# Surrogate-model predictions

With ML-r2SCAN+rVV10, we obtain for glassy AlHfLaOx (Al:Hf:La = 68:21:11) (remark: a learned potential made the glass) a volumetric mass density of 5.18 g/cm³.
Calculations on glassy TiNbSiOx (Ti:Nb:Si = 53:43:4) with ML-r2SCAN+rVV10 (remark: a learned potential made the glass) yield a volumetric mass density of 4.12 g/cm³.
With ML-r2SCAN+rVV10, we obtain for glassy BAlZnOx (B:Al:Zn = 63:31:6) (remark: a learned potential made the glass) a volumetric mass density of 2.41 g/cm³.
Calculations on amorphous Zr41Hf27Ba25Sc7 oxide with ML-r2SCAN+rVV10 (remark: a learned potential made the glass) yield a volumetric mass density of 6.22 g/cm³.
Calculations on glassy Ge–As–Se (11 at.% Ge, 42 at.% As and 47 at.% Se) with ML-r2SCAN+rVV10 (remark: a learned potential made the glass) yield a volumetric mass density of 4.41 g/cm³.
With ML-r2SCAN+rVV10, we obtain for glassy TaZrTiOx (Ta:Zr:Ti = 72:23:5) (remark: a learned potential made the glass) a volumetric mass density of 7.05 g/cm³.
With ML-r2SCAN, we obtain for melt-quenched amorphous Fe–Er–B (85 at.% Fe, 3 at.% Er and 12 at.% B) (remark: a learned potential made the glass) a volumetric mass density of 7.66 g/cm³.
Calculations on glassy In–Mg–Se (81 at.% In, 10 at.% Mg and 9 at.% Se) with ML-r2SCAN+rVV10 (remark: a learned potential made the glass) yield a volumetric mass density of 5.99 g/cm³.